Provenance: each value below was estimated by a machine-learned model emulating the named method, and none was calculated or measured. Some random noise has been added.

The predicted segregation energy per dopant atom for a single boron atom replacing Si at the interface of Si (110) with an overlayer of FeB4 (remark: an idealized interface), using ML-estimated r2SCAN meta-GGA, is -0.82 eV.
The relaxed work of adhesion obtained with ML-estimated r2SCAN+rVV10 for Sn (100) on NbC (001) with 10.9 hydrogen atoms per square nanometre where the two meet (remark: this method has passed no lab check, and failed one on pairs that react) is 0.8 J/m².
The pairing energy (positive = bound) for neutral pair from neutral constituents obtained with ML-estimated HSE06 hybrid DFT for a defect pair of a tantalum interstitial and substitutional rhenium in diamond-cubic Ge is 2.4 eV.
What does ML-estimated HSE06 hybrid DFT give for the binding energy of the complex for neutral pair from neutral constituents (positive = bound) of the S–P complex (S_Si–P_Si) in zinc-blende SiGe (chemically ordered alloy)? about 0.34 eV.
According to ML-estimated HSE06 hybrid DFT, the binding energy (positive if they attract) (between neutral defects) for N on O's site next to Se on O's site in hexagonal La2O3 (P-3m1) equals about 0.3 eV.
Property: energy of segregation (dopant at the optimal interface site minus dopant in the semiconductor); system: bismuth on the Si sublattice at the interface between a-Zn0.7Zr0.3O1.3 and Si (001) (remark: an idealized interface; a learned potential made the glass); ML-estimated r2SCAN meta-GGA value: -1.2 eV.
For the work of separation (relaxed, with the impurity staying on whichever surface gives the lower energy) for Ca (111)/N-terminated Ta2N (11-21) with chromium at a dose of 2.9e14 cm^-2 between film and substrate (remark: this method has passed no lab check, and failed one on pairs that react), the ML-estimated r2SCAN+rVV10 value is 2.0 J/m².
The entry for Zn on Si's site next to interstitial Cu in ZrSiO4 (I41/amd) records the ML-estimated HSE06 hybrid DFT binding energy (positive if they attract) (between neutral defects) as 5.82 eV.
Based on ML-estimated r2SCAN meta-GGA, the best-site segregation energy (interface minus semiconductor interior) for a single molybdenum interstitial at the buried interface of Ir2Si (Co2Si type)-covered Si (110) (remark: an idealized interface) is estimated at about -2.11 eV.
The ML-estimated HSE06 hybrid DFT value of the pair binding energy for neutral defects (energy released on pairing) for the sulfur-chromium pair (S_Si–Crᵢ) in diamond cubic silicon is 0.8 eV.
Based on ML-estimated r2SCAN meta-GGA, the best-site segregation energy for interstitial tantalum at the boundary between Ge (001) and a film of Cr (remark: an idealized interface) is estimated at -3.74 eV.
ML-estimated HSE06 hybrid DFT binding energy E_b for neutral defects (positive if bound) for B on Ge's site next to Re on Ge's site in zinc-blende SiGe (F-43m, an ordered alloy): 0.03 eV.
Within ML-estimated HSE06 hybrid DFT, the binding energy (positive if they attract) (between neutral defects) for a defect pair of Be incorporated on the Si sublattice and an interstitial H atom in zinc-blende Si₀.₅Ge₀.₅ (F-43m, an ordered alloy) comes to 1.9 eV.
ML-estimated r2SCAN meta-GGA | a substitutional germanium atom at the plane of contact between a-In0.8Nb0.2O1.7 and Si (001) (remark: an idealized interface; a learned potential made the glass) | dopant segregation energy | -0.2 eV
The ML-estimated HSE06 hybrid DFT number for the binding energy (positive if they attract) (between neutral defects) of a carbon–chlorine defect pair (C_{Te}–Cl_{i}) in cubic cadmium telluride is 1.3 eV.
For a system consisting of Cr (110) on Ta2O5 (111) with 5.0 atoms/nm² of fluorine between them (remark: not checked against measurements), the ML-estimated r2SCAN meta-GGA relaxed work of adhesion is 0.62 J/m².
This section concerns the defect in diamond cubic Si (Fd-3m, cubic) made by adding the tungsten interstitial to a complex of one vacancy and four Sb on adjoining lattice sites (remark: all defects neutral), whose binding energy of the added interstitial in ML-estimated HSE06 hybrid DFT is about 1.2 eV.
Result for a nearest-neighbor Sb(O)–Zr(i) pair in θ-aluminium oxide (#12), ML-estimated HSE06 hybrid DFT level, complex binding energy (> 0 is attractive) for neutral defects: about 3.8 eV.
